Rough figures, taken from calculations and perturbed at random

Within approximate HSE06, substitutional Li on the Zn sublattice paired with Sn replacing an In atom in InGaZnO4 [P2/m] (an ordered alloy) is found to have a distance of the +1/0 level below the conduction band of 2.71 eV.
A single Cl atom replacing O and the Al_Zr substitutional defect on neighbouring sites in monoclinic ZrO2 [P21/c] was studied in approximate HSE06, where its 0/-1 level below the conduction band minimum equals 0.32 eV.
Interstitial O with a single Si atom replacing Hf as its nearest neighbour in monoclinic HfO2 was studied in approximate HSE06 (remark: some electrons of Si_Hf–O_i(-4) may be the host's own; Si_Hf–O_i(-4) may not be converged), where its -2/-4 transition level relative to the CBM (downward) equals 0.06 eV.
The F_O-Mg_Si complex in α-quartz SiO2 was studied in approximate HSE06 (remark: the host may rearrange around F_O–Mg_Si(+2); the host may rearrange around F_O–Mg_Si(+1)), where its distance of the +2/+1 level below the conduction band equals 7.21 eV.
Within approximate HSE06, boron on the magnesium site beside aluminum substituting for magnesium in rock-salt MgO (remark: Al_Mg–B_Mg(-1) has rearranged away from the named sites; Al_Mg–B_Mg(-3) can rearrange into a lower defect; Al_Mg–B_Mg(-3) has rearranged away from the named sites; the host may rearrange around Al_Mg–B_Mg(-3); some electrons of Al_Mg–B_Mg(-3) may be the host's own; Al_Mg–B_Mg can rearrange into a lower defect) is found to have a E_C − ε(-1/-3) of 0.44 eV.
Substitutional silicon on the zinc sublattice beside a copper atom occupying a zinc site in wurtzite ZnO was studied in approximate HSE06, where its +2/+1 thermodynamic level below the CBM equals 0.83 eV.
C on O's site next to W on Hf's site in HfZrO4 [Pc] (an ordered alloy) was studied in approximate HSE06 (remark: some electrons of C_O–W_Hf(-4) may be the host's own), where its -2/-4 thermodynamic level below the CBM equals 0.21 eV.
The F-on-C substitution and substitutional N on the C site side by side in 4H-SiC was studied in approximate HSE06, where its E_C − ε(0/-1) equals 0.86 eV.
Within approximate HSE06, a nearest-neighbor pair of a H_i interstitial and silicon substituting for boron in c-BN is found to have a transition level below conduction band (+2/0) of 3.49 eV.